Estimates for ideal, clean interfaces

surrogate r2SCAN+rVV10 gives perovskite CaSnO$_{3}$(100) with a rhombohedral LaCuO$_{3}$(11$\bar{2}$0) overlayer (remark: this method failed a lab check: work of separation) a W$_{sep}$ of 2.68 J m⁻².

surrogate r2SCAN+rVV10 predicts that cubic AlAs(110) with a hexagonal Cd(10$\bar{1}$1) overlayer (remark: this method failed a lab check: work of separation) has a W$_{sep}$ of 0.79 J m⁻².